Predictions of a model fitted to DFT for possibly hypothetical materials (not first-principles results)

Calculations on ordered CaTe0.2Se0.8 in I4/mmm with ML-HSE06 hybrid DFT yield an estimated VBM–CBM gap of 2.59 eV.
With ML-r2SCAN meta-GGA, we obtain for CuSc2Ge2 in C2/m (remark: without LO-TO splitting) a highest optical phonon frequency at Γ of 285 cm⁻¹.